Compound & Symmetry & Method & Remark & Result \\
\hline
crystalline Cu on amorphous ZrO2 & - & ML-DFT (r2SCAN) & a learned potential made the glass & work of adhesion Wad for rigid separation 0.84 J/m^2 \\
ZnF2 (100) (rutile type) covered by Tl (0001) & - & ML-r2SCAN+rVV10 & this method failed a lab check & interface separation energy 0.33 J/m^2 \\
Mg3Zr on HfO2, with 2 O/nm² at the interface & - & ML-DFT (r2SCAN) & a learned potential made the glass & work of adhesion Wad for rigid separation 2.70 J/m^2 \\
Zr6AgO & P-1 & ML-DFT (r2SCAN) & - & E_form -0.71 eV atom⁻¹ \\